Estimated by a model fitted to DFT

When Im-3 IrP3(100) on a Pnma SrHfO3(010) substrate is calculated with ML-r2SCAN+rVV10, the work of separation is 1.13 J/m².
When Cmcm ZrTe5(010) on a Fm-3m PtIn2(111) substrate is calculated with ML-r2SCAN+rVV10, the work of separation is 0.49 J/m².